Approximate values from a learned model for real and hypothetical materials (not simulated directly).

In0.5625Al0.125Ga0.3125P/Al0.375Ga0.625As on GaAs(110) was studied in ML-HSE06 with spin–orbit coupling (remark: this method failed a lab check), where its electron barrier from In0.5625Al0.125Ga0.3125P into Al0.375Ga0.625As equals 0.11 eV.
Bi2Ga2In [P4/mbm] was studied in ML-r2SCAN+rVV10, where its rigidity modulus equals 7.8 GPa.
Ima2 Ca2Al2O5(010) on R-3 SbI3(01-12) was studied in ML-r2SCAN+rVV10 with HSE06 band edges, where its hole barrier from Ca2Al2O5 into SbI3 equals -1.08 eV.
Within ML-r2SCAN with HSE06 band edges, thulium incorporated on the magnesium sublattice (Tm(Mg)) in TaMg2N3 [C2/m] (remark: further charges may be stable; 4f levels left out) is found to have a (+1/0) donor level above the valence band of 2.09 eV.
Within ML-DFT (r2SCAN), ZnTi8MgSe6(2 1 1) surface [P-4b2] is found to have a surface energy per unit area of 0.97 J/m2.
C6H5Cl2NaO4S [P21/c] was studied in ML-r2SCAN+rVV10, where its hole effective mass equals 8.6 m0.
the K0.5Ag0.5NbO3/La0.5Y0.5Al0.75Lu0.25O3 heterojunction, strained to SrTiO3 (001) was studied in an ML model of a dielectric-dependent hybrid with spin–orbit coupling (remark: this method failed a lab check), where its electron barrier from K0.5Ag0.5NbO3 into La0.5Y0.5Al0.75Lu0.25O3 equals 3.90 eV.
Within ML-r2SCAN with HSE06's shift, non-crystalline GeAsSe (atomic ratio Ge:As:Se = 52:20:28) (remark: a learned potential made the glass; this method failed a lab check) is found to have an estimated Tauc gap energy E_T of 0.55 eV.